Task: estimate the ML-DFT-r2SCAN result for Ni3B on Ga2AsP(001).
Answer: γ$_{int}$ 1.0 J m⁻²

Task: estimate the ML-DFT-r2SCAN result for RhBi on a Cd$_2$SeTe(001) substrate.
Answer: γ$_{int}$ 0.5 J m⁻²

Task: estimate the ML-DFT-r2SCAN result for PtGe$_2$ on an α-Ga$_2$O$_3$(0001) substrate.
Answer: γ$_{int}$ 1.3 J m⁻²

Task: estimate the ML-DFT-r2SCAN result for Y$_2$In on a Si(100) substrate, with Sr segregation.
Answer: γ$_{int}$ -0.4 J m⁻²

Task: estimate the ML-DFT-r2SCAN result for ErGa$_3$ on a Si(100) substrate.
Answer: γ$_{int}$ 0.7 J m⁻²

Q: What does ML-DFT-r2SCAN give for TiTe on AlAs(001)?
A: The γ$_{int}$ is 0.5 J m⁻².

Q: What does ML-DFT-r2SCAN give for YIr$_2$ on an AlN(000-1) substrate?
A: The γ$_{int}$ is 1.7 J m⁻².

Task: estimate the ML-DFT-r2SCAN result for ZrC on a Cd$_2$SeTe(110) substrate.
Answer: γ$_{int}$ 0.5 J m⁻²

Task: estimate the ML-DFT-r2SCAN result for Zr on a BeTe(110) substrate.
Answer: γ$_{int}$ -0.2 J m⁻²

Task: estimate the ML-DFT-r2SCAN result for TiPdGe on Ge(001).
Answer: γ$_{int}$ 1.0 J m⁻²

Task: estimate the ML-DFT-r2SCAN result for GdB6 on AlN(0001).
Answer: γ$_{int}$ 2.1 J m⁻²

Task: estimate the ML-DFT-r2SCAN result for ZrC on In2AsP(001).
Answer: γ$_{int}$ 0.2 J m⁻²

Q: What does ML-DFT-r2SCAN give for ScSi on ZnTe(001)?
A: The γ$_{int}$ is 0.0 J m⁻².

Q: What does ML-DFT-r2SCAN give for ErS on a Ga$_2$AsSb(001) substrate?
A: The γ$_{int}$ is 0.2 J m⁻².

Q: What does ML-DFT-r2SCAN give for Rh$_2$Si on a GaN(000-1) substrate?
A: The γ$_{int}$ is 1.8 J m⁻².

Q: What does ML-DFT-r2SCAN give for La2Ni3 on Ge(001)?
A: The γ$_{int}$ is -1.5 J m⁻².

Q: What does ML-DFT-r2SCAN give for Eu on a diamond(110) substrate?
A: The γ$_{int}$ is 3.4 J m⁻².

Task: estimate the ML-DFT-r2SCAN result for CoSi on CdZnTe2(001).
Answer: γ$_{int}$ 1.8 J m⁻²

Task: estimate the ML-DFT-r2SCAN result for MoAl$_5$ on an In$_2$AsP(001) substrate.
Answer: γ$_{int}$ 0.9 J m⁻²

Task: estimate the ML-DFT-r2SCAN result for Au$_3$In on a 3C-SiC(110) substrate.
Answer: γ$_{int}$ 1.9 J m⁻²

Task: estimate the ML-DFT-r2SCAN result for Mg$_5$Ga$_2$ on a GaN(0001) substrate.
Answer: γ$_{int}$ 0.8 J m⁻²

Q: What does ML-DFT-r2SCAN give for Sc3In on Si(111), with segregated Pt?
A: The γ$_{int}$ is -1.2 J m⁻².

Task: estimate the ML-DFT-r2SCAN result for PtZn on a Ge(110) substrate.
Answer: γ$_{int}$ 0.7 J m⁻²

Task: estimate the ML-DFT-r2SCAN result for NbIr on InP(001).
Answer: γ$_{int}$ 0.5 J m⁻²